{"formula": "monoclinic N2 O13 V4", "sg": "C2/m", "case": "neutral O monovacancy, O-rich", "xc": "ML-r2SCAN+U", "formation energy [eV]": 0.36}
{"formula": "cubic CaMn7O12", "case": "neutral Ca monovacancy, Ca-rich", "xc": "ML-r2SCAN+U", "formation energy [eV]": 7.21}
{"formula": "hexagonal Mo1 N7 Pd1 W3", "sg": "P6_3/mmc", "case": "neutral N monovacancy, N-rich", "xc": "ML-r²SCAN", "formation energy [eV]": 0.95}
{"formula": "BaAu", "sg": "Pnma", "case": "neutral Ba vacancy, Ba-rich", "xc": "ML-r²SCAN", "formation energy [eV]": 1.92}